These calculated values have been blurred a little, so none is exact

compound & space group & system & theory & binding energy of the neutral pair [eV] \\
\hline
monoclinic HfO2 & P21/c & Sn at a site normally held by Hf immediately neighbouring In on the Hf sublattice & approximate HSE06 & 0.21 \\